These calculated values have been blurred a little, so none is exact.

Turning to the complex formed by a silicon monovacancy and substitutional fluorine on the oxygen site in quartz (SiO₂) (P3₂21, no. 154), the approximate PBE0 (+/0) level relative to the valence band maximum amounts to about 2.9 eV.
For the dopant energy at the interface relative to that in bulk GaN of the Al₀.₂₅Ga₀.₇₅N/GaN(0001) heterojunction with an interfacial Cl interstitial (sheet concentration of 2.85×10¹⁴ atoms/cm²) (remark: a nearly equal site gives another shift), approximate hybrid DFT (HSE06) yields about -0.06 eV.
Question: For the 2D heterostructure WTeSe/MoTe₂ (remark: this method failed a lab check: barrier for holes), what is the valence-band edge of MoTe₂ above that of WTeSe in approximate r2SCAN+rVV10 with HSE06 band edges? Answer: 0.04 eV.
Evaluating the mean segregation energy ΔE_seg per point defect for a Mo Σ3(111) grain boundary with C at interstitial site 3 (2-fold supercell) with approximate r2SCAN (Ansatz, on a learned potential's structure, mesh ang: 32) gives about -0.64 eV.
